Estimates, from a fitted model

For each compound: ML-estimated bulk modulus [GPa]; ML-estimated Debye θ [K]
Nb8.1Ni4.9 intermetallic: 212 375
Bi0.2Al1.8Te3: 25.6 185
H29C2Se9N5: 12.0 231
SrBrCl: 34.9 213
Ga4Ir5 intermetallic: 225 272
B2SiS5: 19.0 298
Mn3.7Sn0.3 intermetallic: 109 393
triclinic calcium barium tin fluoride (Ca0.8Ba0.2Sn2F6) (P-1, #2): 26.6 236
zinc tungsten nitride (Zn2W3N): 250 324
Cr2SiSe4: 41.8 243
magnesium iron oxide (Mg0.35Fe0.65O): 154 582
SrAsHO4: 63 376
cerium lanthanum copper germanide (Ce0.8La0.2Cu2.2Ge2): 97 318
zinc iron sulfide (ZnFe2S3): 63 302
Rb6Mg3In2Se9: 21.8 168
iron tungsten sulfide (Fe2W2S7): 57 291
MnC2S1.4Br0.6N2: 20.5 224
CsEuRu0.15Fe3.85As4: 48.4 249
Ge0.6Pb0.4: 55 196
Rb0.95Cs0.05I: 11.3 107
Re0.78Fe0.22 intermetallic: 345 376
WPt3: 292 298
HoP0.6As0.4: 91 326
Ge(Cd3Se4)2: 42.9 187